- Y2Tm4Al3N3 in C2/c, No. 15: ML-r2SCAN formation energy -1.21 eV/atom
- Sc2AlN in P63/mmc, No. 194, Va_Al⁰, Al-rich chemical potentials: ML-r2SCAN formation energy 2.07 eV
- Hf4ZnC2N in R-3m: ML-r2SCAN formation energy -1.07 eV/atom
- melt-quenched amorphous Ta–Al–Y–Sc–O–N (16.5 at.% Ta, 13.7 at.% Al, 4.7 at.% Y, 4.3 at.% Sc, 31.6 at.% O and 29.2 at.% N): ML-r2SCAN (remark: a learned potential made the glass) static dielectric constant ε0 19.1